Machine-learning estimates for known or invented materials:

Calculations on the (110) surface of NiPdPtIn (space group F-43m) with ML-r²SCAN yield an electron work function of 4.6 eV.
Calculations on the (Pd_O + O_Pd) defect complex in O1 Pd16 (space group I4̄3m, cubic) (charge: 0) with ML-r²SCAN yield an antisite pair formation energy (nearby sites) of 1.2 eV.
Calculations on the Al1 Ti1 Zn2(111) surface (space group P4/mmm, tetragonal) with ML-r²SCAN yield a surface energy of 1.9 J/m2.
With ML-r²SCAN, we obtain for the (101) surface of Ba3PtAu (space group C2/m) an electron work function of 2.4 eV.
With ML-r²SCAN, we obtain for the Be17 Ru2(0001) surface (space group P6̄m2, hexagonal) a surface energy of 2.2 J/m2.
Calculations on amorphous Si97Y3 oxide with ML-HSE (remark: a learned potential made the glass) yield a predicted electronic gap counting tail states of 6.3 eV.
With ML-r²SCAN, we obtain for Sn3Ta on amorphous HfO2 (remark: a learned potential made the glass; this method failed a lab check) an effective metal work function of 4.3 eV.
Calculations on C3 Cr4 Ga3 Ti2 (space group C2/c, monoclinic) with ML-r²SCAN yield a predicted energy band gap of 0.0 eV.
With ML-r2SCAN+rVV10 with HSE06 band edges, we obtain for P63/mmc Hf(0001) on Fm-3m SrTe(100) (remark: this method failed a lab check) an n-SBH of 0.1 eV.
With ML-r2SCAN+rVV10 with HSE06 band edges, we obtain for a TaP(001)/cubic GeTe(110) stack (remark: this method failed a lab check) an n-SBH of 0.4 eV.
With ML-RPBE, we obtain for the B3 Fe2 Mn1(130) surface (space group Cmcm, orthorhombic) an electron work function of 4.7 eV.
Calculations on the Al_Zr defect in O1 S1 Zr1 (space group P2₁3, cubic) with ML-HSE (remark: further charges may be stable) yield an acceptor ionization energy (0/-1) of 0.6 eV.
With an ML model of a dielectric-dependent hybrid+SOC, we obtain for the YGa₀.₇₅Sc₀.₂₅O₃–LaAl₀.₇₅Ga₀.₂₅O₃ heterointerface, (001) orientation, at the in-plane lattice constant of YGa₀.₇₅Sc₀.₂₅O₃ (remark: this method failed a lab check) a conduction band offset of LaAl₀.₇₅Ga₀.₂₅O₃ with respect to YGa₀.₇₅Sc₀.₂₅O₃ of -0.7 eV.
With ML-r2SCAN+rVV10, we obtain for the ZrN(100)–ML antimonene interface an unrelaxed separation energy per unit area of 1.4 J/m2.
With ML-r²SCAN, we obtain for InGa16Al15As32 (space group I-42m) a predicted energy band gap of 1.5 eV.
With ML-r2SCAN+rVV10, we obtain for amorphous 52.6Al₂O₃-14.9Y₂O₃-24.6ZrO₂-7.9La₂O₃ (mol%) (remark: a learned potential made the glass) a mass density of 4.3 g/cm^3.
Calculations on amorphous 87Ta₂O₅-13La₂O₃ (mol%) with ML-r2SCAN+rVV10 (remark: a learned potential made the glass) yield a mass density of 7.4 g/cm^3.
With ML-r²SCAN, we obtain for the (Ni_Fe + Fe_Ni) defect complex in schreibersite (Fe₂NiP) (charge: 0) an antisite pair formation energy (nearby sites) of 0.3 eV.
Calculations on the ErSb/InAs(110) contact with ML-r²SCAN yield an interface energy of -0.1 J/m2.
Calculations on the (100) surface of CrMnV4GaSn (space group P4/mmm) with ML-r²SCAN yield a surface energy of 1.8 J/m2.
Calculations on the KTaO₃–SrSnO₃ heterointerface, (001) orientation, at the in-plane lattice constant of BaSnO₃ with an ML model of a dielectric-dependent hybrid+SOC (remark: this method failed a lab check) yield a conduction band offset of SrSnO₃ with respect to KTaO₃ of -0.1 eV.
Calculations on the Cu1 Na3 P4 S5 Te2(210) surface (space group P2₁, monoclinic) with ML-r²SCAN yield a ΔE_H₂O* (r2SCAN) of -0.8 eV.
With ML-r²SCAN, we obtain for NbPt12Sn3 (space group P4/mmm) an intraband plasma frequency of 2.0 eV.
With ML-GGA-PBEsol, we obtain for Ge1 Ir2 Pt2 Rb2 Si1 Ta2 (space group C2, monoclinic) a K_0 of 64 GPa.
Calculations on a-C₅₉H₃₄B₇ (2.372 g/cc) with ML-r2SCAN+rVV10 (remark: a learned potential made the glass) yield a per-atom formation energy of 0.3 eV per atom.
With ML-r²SCAN, we obtain for the (La_In + In_La) defect complex in In1 La6 Pd2 (space group Immm, orthorhombic) (charge: 0) an antisite pair formation energy (nearby sites) of 1.0 eV.
Calculations on the TiRu/diamond(100) contact with ML-r²SCAN yield an interface energy of 3.8 J/m2.
With ML-r²SCAN, we obtain for an amorphous SiO₂/HfO₂ gate stack with 10.9×10¹⁴ cations/cm² in its PO_x dipole layer (remark: a learned potential made the glass; this method failed a lab check; the HfO2 is largely crystalline) a ΔV_th of -0.48 V.
With ML-r²SCAN, we obtain for an amorphous SiO₂/HfO₂ stack with an oxide layer whose cations are 75% beryllium and 25% boron (remark: a learned potential made the glass; this method failed a lab check; the HfO2 is largely crystalline) a ΔV_th of 0.08 V.
Calculations on the Ni_Bi defect in Ba2 Bi2 O5 (space group P2₁/c, monoclinic) with ML-r2SCAN with HSE06 band edges (remark: further charges may be stable) yield an acceptor ionization energy (0/-1) of 1.4 eV.
Calculations on PdScAlTe5 (space group Pm) with ML-r2SCAN+rVV10 yield a modulus of elasticity in shear of 15 GPa.
With ML-r²SCAN, we obtain for Y3OsZn3Ge2 (space group Fm-3m) a predicted energy band gap of 0.0 eV.